Output of a DFT surrogate for materials that may not exist (not simulated directly):

Calculations on amorphous Ti35S46Te19 with ML-r2SCAN+rVV10 (remark: a learned potential made the glass) yield a density of 4.02 g/cm³.